Machine-learning estimates, not calculations

With surrogate r2SCAN+rVV10, we obtain for NdPt2(100)/Co2FeAl(100) a work of separation of 3.81 J/m². With surrogate r2SCAN+rVV10, we obtain for Fm-3m TiN(100) on P4/mmm PdHg(101) a work of separation of 1.5 J/m². Calculations on Mo2N(001)/LiTl(100) with surrogate r2SCAN+rVV10 yield a work of separation of 1.85 J/m². Calculations on KPrO2(0001)/Bi2Te3(0001) with surrogate r2SCAN+rVV10 yield a work of separation of 0.36 J/m². Calculations on TiW(100) [bcc (100)]/FeSi(100) with surrogate r2SCAN+rVV10 (remark: this method failed a lab check: work of separation) yield a work of separation of 5.23 J/m². Calculations on Ti3O(10-11)/Au(111) with surrogate r2SCAN+rVV10 yield a work of separation of 4.05 J/m². With surrogate r2SCAN+rVV10, we obtain for Imma BaAg2(112) on P21/c SrBiO3(10-1) (remark: this method failed a lab check: work of separation) a work of separation of 2.08 J/m². Calculations on cubic C(100)/InP(100) with surrogate r2SCAN+rVV10 yield a work of separation of 3.17 J/m². With surrogate r2SCAN+rVV10, we obtain for ScS(100)/BaH2(100) (remark: this method failed a lab check: work of separation) a work of separation of 0.91 J/m². Calculations on FeNi3(110)/ThNi2(0001) with surrogate r2SCAN+rVV10 yield a work of separation of 4.92 J/m². With surrogate r2SCAN+rVV10, we obtain for TaB2(10-12)/Zn2SnO4(001) [spinel (100)] (remark: this method failed a lab check: work of separation) a work of separation of 2.99 J/m². Calculations on Im-3m V(100) on P-6m2 WC(11-20) with surrogate r2SCAN+rVV10 yield a work of separation of 5.51 J/m². Calculations on HfTe3(001)/Li3N(10-10) with surrogate r2SCAN+rVV10 (remark: this method failed a lab check: work of separation) yield a work of separation of 0.76 J/m². Calculations on Fm-3m Rh2P(100) on Pbam Ru5Si3(010) with surrogate r2SCAN+rVV10 yield a work of separation of 4.54 J/m². Calculations on Pnma PtGe(001) on Pm-3m YAg(110) with surrogate r2SCAN+rVV10 yield a work of separation of 2.6 J/m². Calculations on NiSb2(101)/HgCdTe2(001) [zincblende (100)] with surrogate r2SCAN+rVV10 (remark: this method failed a lab check: work of separation) yield a work of separation of 0.48 J/m². Calculations on TlCl(110)/YTaO4(001) with surrogate r2SCAN+rVV10 yield a work of separation of 0.66 J/m². Calculations on Cmcm AgCuS(001) on Fd-3m Si(111) with surrogate r2SCAN+rVV10 yield a work of separation of 2.32 J/m². With surrogate r2SCAN+rVV10, we obtain for a Pb(001) coating on tugarinovite-type MoO2(010) (remark: this method has passed no lab check, and failed one on pairs that react) a work of separation of 0.63 J/m². Calculations on In(110)/Ba2OTe(001) with surrogate r2SCAN+rVV10 (remark: this method failed a lab check: work of separation) yield a work of separation of 0.44 J/m². Calculations on C2/m TaTe2(20-1) on R-3 ScCl3(0001) with surrogate r2SCAN+rVV10 (remark: this method failed a lab check: work of separation) yield a work of separation of 0.23 J/m². Calculations on Fm-3m PaAs(100) on Pm-3m CsPbBr3(100) with surrogate r2SCAN+rVV10 (remark: this method failed a lab check: work of separation) yield a work of separation of 1.1 J/m². Calculations on Fd-3m Bi2Ir2O7(100) on Fm-3m Pb(100) with surrogate r2SCAN+rVV10 yield a work of separation of 1.24 J/m². Calculations on YGe3(021)/fcc Co(100) with surrogate r2SCAN+rVV10 yield a work of separation of 3.15 J/m².